Surrogate-model predictions

Q: What does ML-predicted r2SCAN+rVV10 give for cubic FeNi$_{3}$(110) on bcc Nb(110)?
A: The work of interfacial separation is 4.68 J m⁻².

Q: What does ML-predicted r2SCAN+rVV10 give for orthorhombic Ag$_{2}$SeO$_{4}$(011) on cubic ZnAl$_{2}$O$_{4}$(110)?
A: The work of interfacial separation is 1.25 J m⁻².

Q: What does ML-predicted r2SCAN+rVV10 give for C2221 Y3TaO7(110) on P-3m1 Hf2N2S(0001)?
A: The work of interfacial separation is 2.53 J m⁻².

Task: estimate the ML-predicted r2SCAN+rVV10 result for 413 MAX phase AlTi$_{4}$N$_{3}$(0001) on rhombohedral Al$_{4}$C$_{3}$(0001) (remark: this method failed a lab check: work of separation).
Answer: work of interfacial separation 2.5 J m⁻²

Task: estimate the ML-predicted r2SCAN+rVV10 result for tetragonal WSi$_{2}$(001) on orthorhombic LaRh(010).
Answer: work of interfacial separation 2.7 J m⁻²

Q: What does ML-predicted r2SCAN+rVV10 give for cubic Ge(111) on tetragonal BaS$_{3}$(100)?
A: The work of interfacial separation is 1.2 J m⁻².

Q: What does ML-predicted r2SCAN+rVV10 give for CsCl-type YbIn(100) on orthorhombic SrNbO$_{3}$(010)?
A: The work of interfacial separation is 1.98 J m⁻².

Q: What does ML-predicted r2SCAN+rVV10 give for trigonal TiTe$_{2}$(0001) on fluorite-type PtIn$_{2}$(110)?
A: The work of interfacial separation is 0.74 J m⁻².

Task: estimate the ML-predicted r2SCAN+rVV10 result for hexagonal Ta$_{2}$GaC(0001) on orthorhombic BaSiO$_{3}$(001) (remark: this method failed a lab check: work of separation).
Answer: work of interfacial separation 1.04 J m⁻²

Q: What does ML-predicted r2SCAN+rVV10 give for CsCl-type TlCl(100) on tetragonal InGaP$_{2}$(112) [zincblende (110)]?
A: The work of interfacial separation is 0.42 J m⁻².

Task: estimate the ML-predicted r2SCAN+rVV10 result for hexagonal V$_{2}$AlC(0001) on trigonal Li$_{2}$CeP$_{2}$(0001) (remark: this method failed a lab check: work of separation).
Answer: work of interfacial separation 2.44 J m⁻²

Q: What does ML-predicted r2SCAN+rVV10 give for Pmmn Ag3Sn(021) on P-3m1 SrMg2N2(0001) (remark: this method failed a lab check: work of separation)?
A: The work of interfacial separation is 1.11 J m⁻².

Task: estimate the ML-predicted r2SCAN+rVV10 result for tetragonal Zr$_{3}$Te(100) on hexagonal LiPd(10$\bar{1}$0).
Answer: work of interfacial separation 3.18 J m⁻²

Q: What does ML-predicted r2SCAN+rVV10 give for cubic CoO(100) on orthorhombic TlF$_{3}$(010)?
A: The work of interfacial separation is 1.46 J m⁻².

Q: What does ML-predicted r2SCAN+rVV10 give for cubic V$_{3}$Ge(110) on B2 HoRh(110)?
A: The work of interfacial separation is 3.95 J m⁻².

Task: estimate the ML-predicted r2SCAN+rVV10 result for δ-Ni$_{2}$Si(001) on monoclinic TaTe$_{2}$(20$\bar{1}$).
Answer: work of interfacial separation 1.21 J m⁻²

Q: What does ML-predicted r2SCAN+rVV10 give for Pm-3m TbZn(110) on P-6m2 TaN(11-20)?
A: The work of interfacial separation is 3.42 J m⁻².

Task: estimate the ML-predicted r2SCAN+rVV10 result for P4/nmm ZrS(001) on P4/mmm CoPt(100).
Answer: work of interfacial separation 2.66 J m⁻²

Task: estimate the ML-predicted r2SCAN+rVV10 result for L10 MnPt(110) on 1T-PtTe$_{2}$(0001).
Answer: work of interfacial separation 1.57 J m⁻²

Task: estimate the ML-predicted r2SCAN+rVV10 result for orthorhombic MgTe$_{2}$O$_{5}$(001) on monoclinic SrSiO$_{3}$(11$\bar{1}$).
Answer: work of interfacial separation 0.53 J m⁻²

Q: What does ML-predicted r2SCAN+rVV10 give for cubic Sc$_{3}$InN(100) on rhombohedral Ti$_{8}$C$_{5}$(01$\bar{1}$2)?
A: The work of interfacial separation is 3.65 J m⁻².

Task: estimate the ML-predicted r2SCAN+rVV10 result for trigonal Co$_{2}$AlSi$_{2}$(01$\bar{1}$1) on Heusler Co$_{2}$MnGe(100).
Answer: work of interfacial separation 4.24 J m⁻²

Q: What does ML-predicted r2SCAN+rVV10 give for orthorhombic V$_{6}$Si$_{5}$(010) on hexagonal Ru$_{7}$B$_{3}$(10$\bar{1}$0)?
A: The work of interfacial separation is 5.53 J m⁻².

Task: estimate the ML-predicted r2SCAN+rVV10 result for cubic BaZrO$_{3}$(100) on tetragonal TmOI(001).
Answer: work of interfacial separation 0.37 J m⁻²